Surrogate-model predictions (not simulated directly).

- a-As27Se53S20: ML-r2SCAN with HSE06's shift (remark: a learned potential made the glass; this method failed a lab check) estimated Tauc gap 1.66 eV